Machine-learning estimates, not calculations

crystal, theory, remark, work of separation [J m⁻²]
TaS2 (0001) (P63/mmc)/NiS (10-11) (R3m) stack, ML-predicted r²SCAN+rVV10, -, 0.5
V2C (110) (Pbcn)/ZrC (100) (Fm-3m) stack, ML-predicted r²SCAN+rVV10, -, 3.38
SrMoO3 (110) (cubic perovskite structure) covered by Pt (001), ML-predicted r²SCAN+rVV10, "this method has passed no lab check, and failed one on pairs that react", 2.28
Ir (111) (Fm-3m)/TiO (001) (C2/m) stack, ML-predicted r²SCAN+rVV10, -, 3.99
TaSi2 (0001) (P6422)/NbPd3 (112) (I4/mmm) stack, ML-predicted r²SCAN+rVV10, -, 4.4
P-3m1 Co2AlSi2(01-11) on R-3m RbLaO2(10-14), ML-predicted r²SCAN+rVV10, this method failed a lab check: work of separation, 0.51
Fm-3m NaCl(100) on C2/m Sb2AsS2(20-1), ML-predicted r²SCAN+rVV10, -, 0.27
Nb2O5 (111) (B-type pentoxide structure) covered by Pb (001), ML-predicted r²SCAN+rVV10, this method failed a lab check: a work of adhesion's change between two substrates, 0.42
LaGa2 (0001) (P6/mmm)/Bi2O2Se (103) (I4/mmm) stack, ML-predicted r²SCAN+rVV10, this method failed a lab check: work of separation, 2.71
Co (110) (Fm-3m)/HfRu (110) (Pm-3m) stack, ML-predicted r²SCAN+rVV10, -, 4
CaCd2Sb2 (0001) (P-3m1)/Ac2O3 (0001) (P-3m1) stack, ML-predicted r²SCAN+rVV10, -, 0.78
R-3 NaBiO3(0001) on R-3c GaF3(0001), ML-predicted r²SCAN+rVV10, -, 0.42
PdF4 (110) (Fdd2)/BP (111)B (F-43m) stack, ML-predicted r²SCAN+rVV10, -, 5.11
Fm-3m Al(100) on I4/mmm RbAgO(110), ML-predicted r²SCAN+rVV10, this method failed a lab check: work of separation, 1.09
NbPd3 (101) (I4/mmm)/Li3As (10-10) (P63/mmc) stack, ML-predicted r²SCAN+rVV10, this method failed a lab check: work of separation, 2.08
I4/mmm Gd2BiO2(001) on I4/mcm Pt3Ge(101), ML-predicted r²SCAN+rVV10, -, 3.09
Im-3m W(100) on Pnma BiCuS2(001), ML-predicted r²SCAN+rVV10, this method failed a lab check: work of separation, 3.16
Ti2C (111) (Fd-3m)/CaCl2 (010) (Pnnm) stack, ML-predicted r²SCAN+rVV10, this method failed a lab check: work of separation, 1.26
AuSn4 (001) (Ccce)/TaS2 (0001) (P63/mmc) stack, ML-predicted r²SCAN+rVV10, -, 0.86
Ac (111) (Fm-3m)/ZrRh3 (110) (Pm-3m) stack, ML-predicted r²SCAN+rVV10, -, 3.96
P63/mmc InSe(0001) on I4122 CdAs2(100), ML-predicted r²SCAN+rVV10, -, 0.38
MoO2 (001) (P42/mnm)/PtGe (001) (Pnma) stack, ML-predicted r²SCAN+rVV10, -, 1.45
P63/mmc Ti3SiC2(0001) on P-3m1 SrMg2Sb2(0001), ML-predicted r²SCAN+rVV10, this method failed a lab check: work of separation, 2.08
PtS2 (0001) (P-3m1)/NaF (100) (Fm-3m) stack, ML-predicted r²SCAN+rVV10, -, 0.28